Neural-network predictions for known or invented materials:

With ML-r2SCAN+rVV10 and r2SCAN, we obtain for CdGaAlSiAs4 (space group #7) a longitudinal e_max of 0.12 C/m2.